Rough figures, taken from calculations and perturbed at random

Within approximate HSE06, the Mg–Mg complex (MgSi–MgSi) in low quartz (silicon dioxide) (remark: Mg_Si–Mg_Si can rearrange into a lower defect) is found to have a complex binding energy (isolated defects minus complex) for E_F at midgap of -0.54 eV.

Within approximate HSE06, the Zr–Sr complex (ZrLa–SrLa) in A-lanthana is found to have a complex binding energy (isolated defects minus complex) for Sr_La (q = -1) + Zr_La (q = +1) → (Sr_La-Zr_La) (q = 0) of 0.12 eV.

Within approximate HSE06, the S–In complex (SO–InHf) in m-hafnia (remark: a level of In_Hf–S_O may be missing) is found to have a complex binding energy (isolated defects minus complex) for E_F at the CBM of 0.34 eV.

The Sn–S complex (SnGe–SGe) in germanium (Ge) was studied in approximate HSE06, where its complex binding energy (isolated defects minus complex) for E_F at midgap equals 0.26 eV.

Within approximate HSE06, the H–Sn complex (H_i–Sn_In) in indium(III) phosphide (InP) is found to have a complex binding energy (isolated defects minus complex) for Sn_In (q = +1) + H_i (q = +1) → (Sn_In-H_i) (q = +2) of -0.59 eV.

Within approximate HSE06, C on Al's site next to Si on Al's site in α-Al2O3 (R-3c) (remark: C_Al–Si_Al(-4) can rearrange into a lower defect; C_Al–Si_Al(-4) has rearranged away from the named sites; the host may rearrange around C_Al–Si_Al(-4); C_Al–Si_Al(-4) may not be converged; the host may rearrange around C_Al(-3)) is found to have a complex binding energy (isolated defects minus complex) for C_Al (q = -3) + Si_Al (q = -1) → (C_Al-Si_Al) (q = -4) of 2.82 eV.

Within approximate HSE06, the O–B complex (OC–BSi) in 3C-silicon carbide is found to have a complex binding energy (isolated defects minus complex) for neutral defects of 4.04 eV.

Interstitial F next to interstitial F in InGaZnO4 (P2/m) (an ordered alloy) was studied in approximate HSE06 (remark: F_i can rearrange into a lower defect), where its complex binding energy (isolated defects minus complex) for F_i (q = -1) + F_i (q = -1) → (F_i-F_i) (q = -2) equals 0.67 eV.

Within approximate HSE06, the vacancy–Si complex (VHf–SiHf) in zircon-type hafnium orthosilicate (remark: the host may rearrange around Si_Hf–v_Hf(+1); the host may rearrange around v_Hf(+1)) is found to have a complex binding energy (isolated defects minus complex) for Si_Hf (q = 0) + Vac_Hf (q = +1) → (Si_Hf-Vac_Hf) (q = +1) of 2.06 eV.

Interstitial C next to interstitial H in C (Fd-3m) was studied in approximate HSE06, where its complex binding energy (isolated defects minus complex) for neutral defects equals 3.89 eV.

The H–Mo complex (H_i–Mo_W) in tungstenite (tungsten disulphide) (#194) was studied in approximate HSE06, where its complex binding energy (isolated defects minus complex) for Mo_W (q = 0) + H_i (q = -1) → (Mo_W-H_i) (q = -1) equals 0.58 eV.

Within approximate HSE06, the Hf–Ca complex (HfAl–CaLa) in rhombohedral perovskite LAO is found to have a complex binding energy (isolated defects minus complex) for Ca_La (q = -1) + Hf_Al (q = +1) → (Ca_La-Hf_Al) (q = 0) of 0.38 eV.

The Cr–C complex (Cr_i–C_Si) in silicon (Si) was studied in approximate HSE06, where its complex binding energy (isolated defects minus complex) for neutral defects equals 0.25 eV.

Within approximate HSE06, the O–Ge complex (O_i–Ge_Si) in β-silicon nitride is found to have a complex binding energy (isolated defects minus complex) for neutral defects of 0.08 eV.

Within approximate HSE06, Ge on Ga's site next to Li on Ga's site in wurtzite GaN (P63mc) is found to have a complex binding energy (isolated defects minus complex) for Ge_Ga (q = +1) + Li_Ga (q = 0) → (Ge_Ga-Li_Ga) (q = +1) of 0 eV.

Within approximate HSE06, the N–Mg complex (NO–MgHf) in HZO (HfZrO4) (#7) (ordered alloy phase) (remark: the host may rearrange around Mg_Hf–N_O(0)) is found to have a complex binding energy (isolated defects minus complex) for Mg_Hf (q = -2) + N_O (q = +2) → (Mg_Hf-N_O) (q = 0) of 1.71 eV.

The vacancy–Zn complex (VAl–ZnAl) in aluminum nitride (AlN) was studied in approximate HSE06 (remark: Zn_Al–v_Al can rearrange into a lower defect; v_Al can rearrange into a lower defect), where its complex binding energy (isolated defects minus complex) for Zn_Al (q = -1) + Vac_Al (q = 0) → (Zn_Al-Vac_Al) (q = -1) equals 0 eV.

The S–Al complex (SO–AlGa) in monoclinic gallium(III) oxide was studied in approximate HSE06, where its complex binding energy (isolated defects minus complex) for Al_Ga (q = 0) + S_O (q = 0) → (Al_Ga-S_O) (q = 0) equals 0.06 eV.

The F–F complex (F_i–F_i) in bixbyite indium(III) oxide was studied in approximate HSE06 (remark: F_i–F_i(+1) can rearrange into a lower defect; F_i–F_i can rearrange into a lower defect; F_i(+1) can rearrange into a lower defect; F_i can rearrange into a lower defect), where its complex binding energy (isolated defects minus complex) for F_i (q = 0) + F_i (q = +1) → (F_i-F_i) (q = +1) equals 0.31 eV.

Within approximate HSE06, the As–As complex (AsB–AsB) in c-boron arsenide is found to have a complex binding energy (isolated defects minus complex) for As_B (q = +1) + As_B (q = +1) → (As_B-As_B) (q = +2) of 0.02 eV.

The N–Ga complex (NO–GaZn) in zinc(II) oxide (ZnO) was studied in approximate HSE06, where its complex binding energy (isolated defects minus complex) for neutral defects equals 2.19 eV.

The Zn–Ga complex (ZnGa–GaAs) in gallium(III) arsenide (GaAs) was studied in approximate HSE06, where its complex binding energy (isolated defects minus complex) for neutral defects equals 1.03 eV.

Within approximate HSE06, the O–La complex (OF–LaCa) in fluorite calcium fluoride (remark: the host may rearrange around La_Ca–O_F(+2); the host may rearrange around O_F(+1)) is found to have a complex binding energy (isolated defects minus complex) for La_Ca (q = +1) + O_F (q = +1) → (La_Ca-O_F) (q = +2) of -0.6 eV.

Within approximate HSE06, S on P's site next to a vacancy of Ga in zinc-blende GaP (F-43m) (remark: v_Ga can rearrange into a lower defect) is found to have a complex binding energy (isolated defects minus complex) for neutral defects of 2.63 eV.